Output of a DFT surrogate

Formula  Symmetry  Theory  Formation energy per atom [eV per atom]
tetragonal Ba₂Ca₂GaAg₆Te₁₀  P4/nmm, No. 129  ML-r²SCAN+rVV10  -0.85